- K2CaO2 [I4/mmm], (110) surface: ML-r2SCAN+U γ_surf 0.35 J/m²